ML-r2SCAN meta-GGA gives K<sub>5</sub>CdBiH<sub>5</sub>Pt (Cmcm, orthorhombic) (T = 300 K) an upper cut-off frequency enclosing 90% of the integrated spectral thermal conductivity κ(ω) of 83 cm-1.
ML-r2SCAN+U predicts that CoSmNaSO<sub>6</sub> (P2<sub>1</sub>, monoclinic) (T = 300 K) has an upper cut-off frequency enclosing 90% of the integrated spectral thermal conductivity κ(ω) of 182 cm-1.
ML-r2SCAN+rVV10 gives TlSiTe<sub>3</sub> (P-31m, trigonal) (T = 300 K) an upper cut-off frequency enclosing 90% of the integrated spectral thermal conductivity κ(ω) of 65 cm-1.
ML-r2SCAN+rVV10 gives Al<sub>2</sub>Ca<sub>2</sub>S<sub>5</sub> (P-3m1, trigonal) (T = 300 K) an upper cut-off frequency enclosing 90% of the integrated spectral thermal conductivity κ(ω) of 162 cm-1.
ML-r2SCAN meta-GGA predicts that GaScBa<sub>2</sub>S<sub>5</sub> (Pm, monoclinic) (T = 300 K) has an upper cut-off frequency enclosing 90% of the integrated spectral thermal conductivity κ(ω) of 137 cm-1.
ML-r2SCAN meta-GGA predicts that AgGeON (Pmc2<sub>1</sub>, orthorhombic) (T = 300 K) has an upper cut-off frequency enclosing 90% of the integrated spectral thermal conductivity κ(ω) of 257 cm-1.
ML-r2SCAN meta-GGA gives AlLa<sub>2</sub>O<sub>3</sub>N (I4mm, tetragonal) (T = 300 K) an upper cut-off frequency enclosing 90% of the integrated spectral thermal conductivity κ(ω) of 388 cm-1.
ML-r2SCAN meta-GGA predicts that MgBa<sub>2</sub>Ge<sub>2</sub>OS<sub>6</sub> (P-42<sub>1</sub>m, tetragonal) (T = 300 K) has an upper cut-off frequency enclosing 90% of the integrated spectral thermal conductivity κ(ω) of 91 cm-1.
ML-r2SCAN+U predicts that In<sub>2</sub>Ba<sub>3</sub>Si<sub>4</sub>O<sub>14</sub> (I4<sub>1</sub>22, tetragonal) (T = 300 K) has an upper cut-off frequency enclosing 90% of the integrated spectral thermal conductivity κ(ω) of 175 cm-1.
ML-r2SCAN+rVV10 gives Sn<sub>2</sub>RaAs<sub>2</sub> (P4<sub>2</sub>mc, tetragonal) (T = 300 K) an upper cut-off frequency enclosing 90% of the integrated spectral thermal conductivity κ(ω) of 66 cm-1.
ML-r2SCAN+rVV10 predicts that InSiS<sub>3</sub> (P-31m, trigonal) (T = 300 K) has an upper cut-off frequency enclosing 90% of the integrated spectral thermal conductivity κ(ω) of 91 cm-1.
ML-r2SCAN meta-GGA predicts that TiOSe (P2<sub>1</sub>3, cubic) (T = 300 K) has an upper cut-off frequency enclosing 90% of the integrated spectral thermal conductivity κ(ω) of 169 cm-1.